Wherever a method is named below, the value is a machine-learned estimate of what it would give, not a calculation or measurement. Some random noise has been added.

Estimated r²SCAN predicts the segregation energy (best interface site versus semiconductor bulk, negative values favour pile-up) for an interstitial S atom placed at the Rh-on-Ge(110) interface (remark: an idealized interface) to be about -1.67 eV.
The estimated r²SCAN number for the segregation energy (dopant energy at the best interface site minus that inside the semiconductor) of substitutional In at the interface that Ge(110) forms with AuCu (remark: an idealized interface) is -0.74 eV.
We consider Bi on the Si sublattice sitting between the NiGe film and the SiGe(110) surface (remark: an idealized interface), for which the estimated r²SCAN best-site segregation energy (interface minus semiconductor interior) is -2.1 eV.
For a single Ti interstitial at the plane of contact between V3Ge and SiGe(110) (remark: an idealized interface), the energy of segregation (dopant at the optimal interface site minus dopant in the semiconductor) expected from estimated r²SCAN is -2.1 eV.
The estimated r²SCAN functional places the best-site segregation energy (interface minus semiconductor interior) for W at an interstitial site at the interface of Si(110) with an overlayer of PtGe2 (remark: an idealized interface) at -2.93 eV.
